Output of a DFT surrogate for known or invented materials.

[ML-r²SCAN] Al2O3/HfRu interface, with 2 interfacial O atoms per nm² (remark: a learned potential made the glass; this method failed a lab check): effective work function = 3.94 eV
[ML-r²SCAN] Al2O3/crystalline AgIr interface (remark: a learned potential made the glass; this method failed a lab check): effective work function = 4.73 eV
[ML-r²SCAN] HfSiO4/crystalline RhW interface (remark: a learned potential made the glass; this method failed a lab check): effective work function = 4.66 eV
[ML-r²SCAN] HfO2/Au3Zr interface (remark: a learned potential made the glass; this method failed a lab check): effective work function = 3.95 eV
[ML-r²SCAN] ZrO2/FeMo interface, with 4.5 interfacial O atoms per nm² (remark: a learned potential made the glass; this method failed a lab check): effective work function = 4.38 eV
[ML-r²SCAN] HfO2/crystalline Mo3AlN4 interface, with 4.5 interfacial O atoms per nm² (remark: a learned potential made the glass; this method failed a lab check): effective work function = 4.81 eV
[ML-r²SCAN] NiTl on amorphous ZrO2 (remark: a learned potential made the glass; this method failed a lab check): effective work function = 3.98 eV
[ML-r²SCAN] Al2O3/Ti3Re interface, with 7 interfacial O atoms per nm² (remark: a learned potential made the glass; this method failed a lab check): effective work function = 3.71 eV
[ML-r²SCAN] CoSi3 on amorphous ZrO2 (remark: a learned potential made the glass; this method failed a lab check): effective work function = 3.92 eV
[ML-r²SCAN] Al2O3/Zn3Ta interface (remark: a learned potential made the glass; this method failed a lab check): effective work function = 3.89 eV
[ML-r²SCAN] Al2O3/crystalline MoSrN2 interface (remark: a learned potential made the glass; this method failed a lab check): effective work function = 3.36 eV
[ML-r²SCAN] Sc3Nb on amorphous HfO2 with 4.5 O/nm² between them (remark: a learned potential made the glass; this method failed a lab check): effective work function = 3.38 eV
[ML-r²SCAN] HfO2/W3Nb interface (remark: a learned potential made the glass; this method failed a lab check): effective work function = 3.80 eV
[ML-r²SCAN] ZrO2/Nb3Ta interface (remark: a learned potential made the glass; this method failed a lab check): effective work function = 3.92 eV
[ML-r²SCAN] Al2O3/La3Ca interface (remark: a learned potential made the glass; this method failed a lab check): effective work function = 3.34 eV
[ML-r²SCAN] HfSiO4/largely disordered SrZr interface, with 4.5 interfacial O atoms per nm² (remark: a learned potential made the glass; this method failed a lab check): effective work function = 3.63 eV
[ML-r²SCAN] ZrO2/Tl3Pt interface (remark: a learned potential made the glass; this method failed a lab check): effective work function = 3.93 eV
[ML-r²SCAN] HfO2/Ca3V interface, with 4.5 interfacial O atoms per nm² (remark: a learned potential made the glass; this method failed a lab check): effective work function = 3.30 eV
[ML-r²SCAN] Al2O3/crystalline Rh3Ru interface, with 7 interfacial O atoms per nm² (remark: a learned potential made the glass; this method failed a lab check): effective work function = 6.31 eV
[ML-r²SCAN] Mo3Cd on amorphous ZrO2 (remark: a learned potential made the glass; this method failed a lab check): effective work function = 3.95 eV
[ML-r²SCAN] HfO2/crystalline TaZrN2 interface (remark: a learned potential made the glass; this method failed a lab check): effective work function = 4.29 eV
[ML-r²SCAN] SiO2/crystalline NbTaC2 interface (remark: a learned potential made the glass; this method failed a lab check): effective work function = 4.00 eV
[ML-r²SCAN] Al2O3/Mg3Fe interface, with 2 interfacial O atoms per nm² (remark: a learned potential made the glass; this method failed a lab check): effective work function = 3.35 eV
[ML-r²SCAN] Y3Ru on amorphous HfO2 (remark: a learned potential made the glass; this method failed a lab check): effective work function = 3.27 eV